Approximate values: calculated results with some random noise added.

In this work, the impurity segregation energy (interface minus bulk GaAs) for Al- or Ga-site Si at the Al0.25Ga0.75As-on-GaAs(001) interface (0.78×10¹⁴ per cm²) at the approximate DFT-r2SCAN level is about 0.0 eV.
For migration of the zinc interstitial in AlN (charge state +2), the 3D migration energy Em (upper bound) expected from approximate DFT-r2SCAN is about 1.36 eV.
For B on Mg's site next to Sc on Mg's site in MgO (Fm-3m), the E_bind (isolated defects minus complex) for neutral defects at the approximate DFT-HSE06 level of theory is 1.33 eV.
Modelling the vacancy-niobium pair (VZr–NbZr) in monoclinic ZrO2 (P2_1/c) (remark: the host may rearrange around Nb_Zr–v_Zr(0); the host may rearrange around v_Zr(0); v_Zr can rearrange into a lower defect) with approximate DFT-HSE06, one finds that the E_bind (isolated defects minus complex) for neutral defects is 2.91 eV.
The predicted valence band step from MoTe2 to BiBrTe for the MoTe2/BiBrTe vdW heterojunction (remark: this method failed a lab check: barrier for holes), using approximate r2SCAN+rVV10 with HSE06 band edges, is about -1.01 eV.
